At the ML-HSE06 on a learned potential's paths level, diffusion of interstitial Mg in tetragonal Cs2MgSi4Te8 in I-42m (ion charge: 2, path: the easiest) shows a barrier height for migration of 0.5 eV.
According to ML-r²SCAN+rVV10, glassy Ti-Sr-Ca-O-N (cation ratio Ti:Sr:Ca = 73:14:13, N/(N+O) = 0.38) (remark: a learned potential made the glass) has an energy of formation from the elements of -2.7 eV atom⁻¹.